crystal	space group	case	theory	remark	result
orthorhombic MnS2 (manganese disulfide)	Pnma	neutral vacant sulfur site (Va_S), S-rich	ML-r²SCAN	-	E_form 1.1 eV
triclinic C8H5F3N2O	P-1	-	ML-r2SCAN+rVV10	-	hole effective mass 7 mₑ
LaSc2Mg3RhIr2	Amm2	-	ML-r²SCAN	-	shear modulus G 35 GPa
glassy silicon aluminum oxide (Al/(Si+Al) = 0.19)	-	-	ML-HSE	a learned potential made the glass	predicted electronic band gap taking tail states into account 6.1 eV
cubic TiMnRuIr	F-43m	-	ML-r²SCAN	-	formation energy per atom -0.6 eV atom⁻¹
hexagonal RbCuSe	P6_3/mmc	-	ML-r²SCAN	-	predicted electronic band gap 0.5 eV
cubic MnAg	Pm-3m	-	ML-r²SCAN	-	plasma energy ħω_p 6.3 eV
TaMoN on a ZnO(0001) substrate	-	-	ML-r2SCAN with HSE06 band edges	this method failed a lab check	electron Schottky barrier -0.6 eV
orthorhombic Ba2MgH4O	Immm	-	ML-HSE06 with spin-orbit coupling where it matters, averaged at 300 K, over all directions	-	average hole effective mass (HSE06) 0.8 mₑ
two-layer AuSI2	-	-	ML-r2SCAN+rVV10	this method failed a lab check	work of separation W_sep 0.26 J m-2
La3PHO4	C2/c	-	ML-r²SCAN	-	electronic part of the relative permittivity at the r²SCAN level 5.6
tetragonal ZrCo2In7	I4/mmm	-	ML-r²SCAN	-	predicted electronic band gap 0.0 eV